# Learned estimates of DFT results for known or invented materials

* triclinic VTaS₆ (#2): ML-r²SCAN estimated band-gap energy (incl. SOC) 0.32 eV